Output of a DFT surrogate for known or invented materials (not simulated directly):

PdNi2P (space group Cmcm, orthorhombic), neutral V_Ni center, μ_Ni at the Ni-rich limit; ML-DFT (r2SCAN); formation energy: 0.8 eV
HfGeTe4 (010) covered by LaOCl (001); ML-r²SCAN+rVV10 (remark: this method failed a lab check); separation work: 0.2 J/m²
amorphous Al2O3–W3Ru interface, with 2 interfacial O atoms per nm²; ML-DFT (r2SCAN) (remark: a learned potential made the glass); unrelaxed W_sep: 2.3 J/m²
HoSc7Se2 (space group Pma2); ML-DFT (r2SCAN); ΔHf: -0.7 eV atom⁻¹
LaCu2 in contact with InAlP2 (001); ML-DFT (r2SCAN); interface energy: -1.4 J/m²
Ta3SrSbO10 (space group Cmcm, orthorhombic); ML-DFT (r2SCAN); bulk elastic modulus: 150 GPa
Ni in contact with diamond (100); ML-DFT (r2SCAN); interface energy: 3.5 J/m²
MnSiAs2O6 (space group P21/c), (111) surface; ML-r²SCAN+U; valence band maximum below the vacuum level: 5.8 eV
SnBaP2 (space group I-42d, tetragonal), Sn_P center; ML-hybrid DFT (HSE06) (remark: further charges may be stable); charge-state transition level (0/-) referenced to the VBM: 0.8 eV
BiGaO3–LaAl0.75Y0.25O3 heterointerface, (001) orientation, at the in-plane lattice constant of LaAlO3; an ML model of a dielectric-dependent hybrid with spin–orbit coupling (remark: this method failed a lab check); CBO (second layer − the first layer): 1.8 eV
V2AgLuTe4 (space group P2_1/m, monoclinic); ML-G0W0 with spin-orbit coupling; estimated band gap: 1.1 eV
ordered In0.875Al0.125P (space group F-43m, cubic), In_i migration, ion charge: 3, path: the easiest; ML-HSE06 on a learned potential's paths; diffusion barrier: 1.0 eV
LaBi (100) contact to SrWO4 (001); ML-r²SCAN+rVV10 with HSE06 band edges (remark: this method failed a lab check); barrier height ΦBn: 0.9 eV
(001) LiSiO5P surface (space group Pnma, orthorhombic); ML-DFT (r2SCAN); valence band maximum below the vacuum level: 7.2 eV
CaF2 (111) covered by PrBr3 (10-10); ML-r²SCAN+rVV10 (remark: this method failed a lab check); separation work: 0.2 J/m²
bilayer Hg3AsSe4Br; ML-r²SCAN+rVV10 (remark: this method failed a lab check); interfacial work of separation: 0.33 J/m²
Au4Cu4Nd3 (space group Immm, orthorhombic); ML-DFT (r2SCAN); electron-phonon resistivity at 300 K: 37 μΩ-cm
GeS (001)/NaHoS2 (10-14) heterointerface; ML-r²SCAN+rVV10 with HSE06 band edges (remark: 4f levels left out); VBO (film − the substrate): 1.1 eV
N32H22O2 (space group P-1, triclinic); ML-r²SCAN+rVV10; hole mass: 16 m_0
Al2PdRh (space group Fm-3m, cubic); ML-DFT (r2SCAN); electron-phonon resistivity at 300 K: 11 μΩ-cm
TaB2 (10-12) covered by ZrB12 (111); ML-r²SCAN+rVV10 (remark: this method failed a lab check); separation work: 4.9 J/m²
CaMg2Zn2Sn2 (space group Cmmm); ML-DFT (r2SCAN); bulk elastic modulus: 49 GPa
AlPt2Li (space group P2_1, monoclinic); ML-DFT (r2SCAN); ΔHf: -0.9 eV atom⁻¹
amorphous HfO2–crystalline HfMg interface, with 2 interfacial O atoms per nm²; ML-DFT (r2SCAN) (remark: a learned potential made the glass; this method failed a lab check); effective workfunction Φ_eff: 3.5 eV